These calculated values have been blurred a little, so none is exact

approximate r2SCAN run on diamond, interstitial Cu atom [+1] (remark: The lowest form's or the saddle's largest moves, in the smaller cell and then in HSE06, add up to over 0.8 Å, so HSE06's value is less sure) finished: rate-limiting migration barrier (in all three dimensions) = 0.1 eV